C5H8ClN5O6 [P-1] by ML-r2SCAN+rVV10 => rigidity modulus 7.7 GPa
Al$_{51}$Zn$_{13}$Ru$_{14}$ [I$\bar{4}$m2, no. 119] by ML-r2SCAN => rigidity modulus 81 GPa
La$_{2}$Zn$_{6}$B$_{3}$ [P$\bar{6}$2m, no. 189] by ML-r2SCAN => rigidity modulus 47.0 GPa
Zr$_{4}$SiGe$_{3}$Te$_{16}$ [P$\bar{3}$m1, no. 164] by ML-r2SCAN+D4 => rigidity modulus 15.0 GPa
Mg$_{3}$Np$_{8}$AgAs$_{6}$P$_{6}$ [I4mm, no. 107] by ML-r2SCAN+rVV10 => rigidity modulus 48.8 GPa
La2YGa3Ni3N3 [R-3m] by ML-r2SCAN => rigidity modulus 60 GPa
KMnN$_{2}$ [Cmce, no. 64] by ML-r2SCAN => rigidity modulus 19.9 GPa
Nb14WGa [P4/mmm] by ML-r2SCAN => rigidity modulus 38.9 GPa
YBi$_{3}$Te$_{6}$ [Pmn2$_{1}$, no. 31] by ML-r2SCAN => rigidity modulus 11.3 GPa
Ni4Al2S6O25 [P-3] by ML-r2SCAN => rigidity modulus 56 GPa
Lu$_{12}$Zr$_{10}$TiSiO$_{42}$ [Cm, no. 8] by ML-r2SCAN => rigidity modulus 63 GPa
KAl8SnBi2Sb7 [R3m] by ML-r2SCAN => rigidity modulus 22.6 GPa